Surrogate-model predictions

tetragonal Ta2B (101) grown on fcc Cu (111) / ML-estimated r²SCAN+rVV10 / interface separation energy 3.7 J/m^2
Pm-3m SrMg(111) on Pm-3m ThRh3(111) / ML-estimated r²SCAN+rVV10 / interface separation energy 2.9 J/m^2